{"compound": "Pmc21 InGaN2(100) [wurtzite (11-20)] on F-43m AlAs(110)", "method": "ML-r²SCAN+rVV10", "remark": "this method failed a lab check", "separation work [J/m²]": 1.5}
{"compound": "CNb2", "space_group": "P-3m1", "system": "(0001) face", "method": "ML-r2SCAN", "r²SCAN ΔE_ads(H) [eV]": -1.3}
{"compound": "PbTiO3/BaSnO3 heterojunction on Ba0.5Pb0.5TiO3(001)", "method": "an ML model of a dielectric-dependent hybrid with spin–orbit coupling", "remark": "this method failed a lab check", "Ev(PbTiO3) - Ev(BaSnO3) [eV]": 1.7}
{"compound": "AsPSiZn", "space_group": "Cc", "system": "interchange of one Zn atom and one Si atom, charge: 0", "method": "ML-r2SCAN", "formation energy of a close antisite pair [eV]": 1.1}